Learned estimates of DFT results for materials that may not exist.

Y4Cu2MnFeO10 (No. 149)
functional: ML-r2SCAN+U
formation energy from the elements: -2.79 eV atom⁻¹